Output of a DFT surrogate (not simulated directly).

Formula	Space group	Case	Theory	Remark	Result
As2S3 (arsenic(III) sulfide)	C2/m, monoclinic	diffusion of interstitial S, path: the easiest	ML-r²SCAN+rVV10 on a learned potential's paths	-	E_mig 0.51 eV
RbBr(100) [Fm-3m]/Na3P(0001) [P6_3/mmc] heterostructure, lattice match 2	-	-	ML-r²SCAN+rVV10 with HSE06 band edges	-	hole barrier from RbBr into Na3P -3.65 eV
Li6Re2MoO9	P-1, triclinic	-	ML-r²SCAN+U and HSE06	-	ε_inf 5.02
Ti3Nb8C7	P-3m1, trigonal	-	ML-DFT (r2SCAN)	-	estimated Eg 0.00 eV
β-AlGaO3/β-(In0.25Ga0.75)2O3 heterostructure, pseudomorphic on β-AlGaO3(010)	-	-	an ML model of a dielectric-dependent hybrid + spin-orbit coupling	this method failed a lab check	electron barrier from β-AlGaO3 into β-In0.5Ga1.5O3 -1.74 eV
1L BiOCl/CoSi2(111) interface	-	-	ML-r²SCAN+rVV10	-	unrelaxed work of adhesion 0.26 J/m²
Y2O2Te (yttrium oxytelluride)	P-3m1, trigonal	point defect Cr_Y	ML-r²SCAN with HSE06 band edges	further charges may be stable	charge-state transition level (0/−1) referenced to the VBM 0.57 eV
Ta3TlO	Pnma, orthorhombic	-	ML-DFT (r2SCAN)	-	room-temperature resistivity 72 μΩ-cm
Y6Mg6AlIn	R-3	-	ML-DFT (r2SCAN)	-	G-modulus 28.9 GPa
K3Mg2AgGeO6	Ibam, orthorhombic	point defect F_O	ML-hybrid DFT (HSE06)	further charges may be stable	charge-state transition level (+1/0) referenced to the VBM 2.75 eV
Rb2PbF6	P-3m1	-	ML-r²SCAN0	-	ε_inf 2.11
Ag4Zn3In	P-3, trigonal	-	ML-DFT (r2SCAN)	-	estimated Eg 0.00 eV
ZrV3O9	P-4, tetragonal	-	ML-HSE06, on the structure from r²SCAN+U	-	ε_inf 4.18
Fm-3m ScSe(100) on R3m RbIO3(11-20)	-	-	ML-r²SCAN+rVV10	this method failed a lab check	work of separation 2.38 J/m²
amorphous Al72O28 oxide	-	-	ML-r²SCAN+rVV10	a learned potential made the glass	Young's modulus 157 GPa
monolayer SnS on Zn(0001)	-	-	ML-r²SCAN+rVV10	-	unrelaxed work of adhesion 0.54 J/m²